Estimates, from a fitted model

For each compound: ML-estimated E_g [electron volts]; ML-estimated volume per atom [Å³]; ML-estimated Debye temperature [kelvins]
Cd₂KCl₃ 3.59 28 165
PrAl₀.₄In₂.₆S₆ 1.55 22 266
monoclinic RbAsS₂ (space group P2₁/c, #14) 2.44 29 166
orthorhombic Rb₀.₄Cs₀.₆F (space group Fmmm, #69) 9.69 25 187
TiBiCd₂O₆ 2.84 12.8 366
Rb3NaH4Cl6O19 7.53 15.0 246
GaHg₂RbTe₄ 1.17 34 130
Cu₀.₈₂Co₀.₁₈SeO₃ 2.60 12.9 330
rhombohedral ScLaSr₃S₆ (space group R3̄c, #167) 2.61 24 294
Pr2Ru0.25Te3.75O11 2.35 15.6 292
Cr₂Mn₄Sb₄S₁₃ 1.05 21 261
CuSbSBr₂ 1.61 25 189
InGa₀.₄Al₀.₆Te₃ 1.20 33 175
AgMg₀.₅Zn₁.₅CrTe₄ 0.75 28 180
NaLaO2 5.24 16.0 380
Sc₄GeS₄O₄ 2.40 15.5 445
Ir₀.₁Bi₂₄.₉FeO₃₉ 2.63 16.3 235
Sn₂K₅I₃O₁₂ 3.49 17.4 265
Rb₂Ge₀.₅Sn₁.₅S₅ 2.59 29 173
Sn₂CdF₆ 4.28 16.8 202
SrK₂Cl₄ 7.56 31 219
Mo₂P₂O₉ 2.01 12.1 494
Gd₂TiCo₀.₀₅Zn₀.₉₅O₆ 3.26 11.7 437
Sr1.67La0.33FeSbO6 2.20 12.8 481
orthorhombic K₀.₉Na₀.₁Er₂Cu₃S₅ (space group Cmcm, #63) 2.21 19.8 286
CoK₃B₄O₉ 3.10 13.0 426
CuSbPbS₂.₁Se₀.₉ 1.09 24 200
In₂CuSe₄ 0.98 26 197
Hf₃Sr₄Se₁₀ 1.30 27 228
H₂C₆ClF₃ 3.87 12.5 211
YCdBrO₂ 3.88 17.9 274
Ge₀.₇₅Si₂.₂₅Bi₃O₁₀.₅ 4.09 13.9 367